Estimates for ideal, clean interfaces

{"formula": "cubic FeRh(100) on cubic CaO(100)", "xc": "surrogate r2SCAN+rVV10", "remark": "this method failed a lab check: work of separation", "work per unit area to separate the interface into two free surfaces [J/m2]": 1.93}
{"formula": "WC-type MoP(101̄1) on cubic FeSi(110)", "xc": "surrogate r2SCAN+rVV10", "remark": "this method failed a lab check: work of separation", "work per unit area to separate the interface into two free surfaces [J/m2]": 3.55}
{"formula": "cubic Tl₂PtCl₆(100) on tetragonal TlInTe₂(110)", "xc": "surrogate r2SCAN+rVV10", "work per unit area to separate the interface into two free surfaces [J/m2]": 0.29}
{"formula": "I41/amd Zr9S2(101) on I4/mmm NbPd3(101)", "xc": "surrogate r2SCAN+rVV10", "work per unit area to separate the interface into two free surfaces [J/m2]": 4.11}
{"formula": "fcc Al(111) on tetragonal ScPO₄(110)", "xc": "surrogate r2SCAN+rVV10", "remark": "this method failed a lab check: work of separation", "work per unit area to separate the interface into two free surfaces [J/m2]": 0.72}
{"formula": "monoclinic Nb₂Se(100) on tetragonal NbAs(001)", "xc": "surrogate r2SCAN+rVV10", "work per unit area to separate the interface into two free surfaces [J/m2]": 2.97}
{"formula": "cubic LaNi₂(100) on cubic Si(100)", "xc": "surrogate r2SCAN+rVV10", "remark": "this method failed a lab check: work of separation", "work per unit area to separate the interface into two free surfaces [J/m2]": 3.08}
{"formula": "monoclinic Pt₃Si(110) on hexagonal Pd₂Ge(112̄1)", "xc": "surrogate r2SCAN+rVV10", "work per unit area to separate the interface into two free surfaces [J/m2]": 3.05}
{"formula": "Ga(010) on PbWO₄(001)", "xc": "surrogate r2SCAN+rVV10", "remark": "this method failed a lab check: a work of adhesion's change between two substrates", "reversible work per unit area to separate the interface into two free surfaces [J/m2]": 0.5}
{"formula": "hexagonal PtSb(101̄0) on hexagonal WC(101̄0)", "xc": "surrogate r2SCAN+rVV10", "work per unit area to separate the interface into two free surfaces [J/m2]": 1.52}
{"formula": "marcasite-type CuSe₂(010) on tetragonal LiOH(001)", "xc": "surrogate r2SCAN+rVV10", "remark": "this method failed a lab check: work of separation", "work per unit area to separate the interface into two free surfaces [J/m2]": 0.19}
{"formula": "Ga(010) on quartz-type GeO₂(0001)", "xc": "surrogate r2SCAN+rVV10", "remark": "this method failed a lab check: a work of adhesion's change between two substrates", "reversible work per unit area to separate the interface into two free surfaces [J/m2]": 0.3}